Crystal; Space group; Functional; Work function φ [eV]
rhombohedral PdAg6F12 (0001); R-3m; ML-DFT-r2SCAN; 6.54